Output of a DFT surrogate for possibly hypothetical materials.

A15 Nb3Au(100)/cubic Ar(110) junction by ML-r2SCAN+rVV10 (remark: this method failed a lab check) => work of separation per unit area 0.18 J m-2